Formula	Symmetry	Case	Method	Remark	Result
Mg2SeS	P3m1	-	ML-r2SCAN meta-GGA	without LO-TO splitting	highest zone-center phonon 345 cm-1
monoclinic CuGaMoO5	C2/m	(001) facet, from the bulk band edges	ML-r2SCAN meta-GGA	-	ionization potential 5.9 eV
orthorhombic La3Nb4Sn4	Immm	one niobium and one tin atom with their lattice sites swapped, charge: 0	ML-r2SCAN meta-GGA	-	energy to exchange two nearby atoms 1.8 eV
K2SnTe4	Pnma	(101) surface	ML-r2SCAN meta-GGA	-	ionization potential 4.4 eV